Compound, Space group, Functional, Remark, Result
La6Sr2Ca, P2_1/m, ML-r²SCAN, -, estimated band-gap energy 0.00 eV
single-layer SnO supported on ZrSiSe, -, ML-r2SCAN+rVV10 with HSE06 band edges, this method failed a lab check, n-type Schottky barrier height 2.33 eV